Estimates for ideal, clean interfaces

cubic PdGa(111) covered by hexagonal CrSb(0001) was studied in ML-estimated r2SCAN+rVV10, where its work of separation per unit area equals 2.7 J m-2.